Ag₄AuIn₅ (Pmm2) / ML-r2SCAN meta-GGA / imaginary part of the interband dielectric function at 5 eV: 2.57
Cr₃Ni₃Ag₃Pd₁₀ (I4/mmm) / ML-r2SCAN meta-GGA / imaginary part of the interband dielectric function at 5 eV: 5.49